Np2TiMnGe7 (P-3m1) by ML-r²SCAN => abs(P(E_F)) 0 %